Output of a DFT surrogate:

Within ML-r2SCAN, from the Fermi surface, erbium zinc nitride (Er₃ZnN) (space group Pnma) is found to have a mean plasma frequency of 1.06 eV.
the NiSSe bilayer was studied in ML-r2SCAN+rVV10 (remark: this method failed a lab check), where its work of separation equals 0.467 J/m².
Within ML-HSE06 with spin–orbit coupling, AlAs0.875P0.125/Si0.625Ge0.25Sn0.125 on GaAs(001) (remark: this method failed a lab check) is found to have a hole barrier from the first layer into the second of -0.90 eV.
Within ML-r2SCAN+rVV10, amorphous Ge₃Se₇ (remark: a learned potential made the glass) is found to have a Young's modulus of 14.0 GPa.
Within ML-DFT-r2SCAN, francium copper oxide (Fr₃CuO₃) (space group P1̄) is found to have an estimated band gap of 1.10 eV.
Within ML-r2SCAN+rVV10 with HSE06 band edges, tetragonal Ta₂Ni(211) deposited on cubic TiPtGe(100) (remark: this method failed a lab check) is found to have an electron barrier of 0.99 eV.
Within ML-DFT-r2SCAN, Sm on ZnS(001) is found to have an interface energy of -3.97 J/m².
the largely disordered Au₃Ca/Al₂O₃ interface was studied in ML-DFT-r2SCAN (remark: a learned potential made the glass; this method failed a lab check), where its effective work function equals 3.98 eV.